Surrogate-model predictions

| Compound | Theory | Remark | Work of separation [J/m²] |
|---|---|---|---|
| Y(0001) on SnO2(110) (rutile structure) | surrogate r²SCAN+rVV10 | this method failed a lab check: a work of adhesion's change between two substrates | 5.73 |
| hexagonal TaS2 (0001) with a hexagonal Zr (0001) overlayer | surrogate r²SCAN+rVV10 | - | 4.2 |